Surrogate-model predictions

At the ML-estimated HSE06 level, P on the La sublattice adjacent to a vacancy left by a missing La atom in hexagonal La2O3 (remark: shallow levels aren't counted) shows a transition level below conduction band (+1/-1) of 3.98 eV. According to ML-predicted r²SCAN, interstitial vanadium diffusion in Cu₂O (space group Pn3̄m) (cuprite, 2+ charge state) has a migration barrier of 0.97 eV.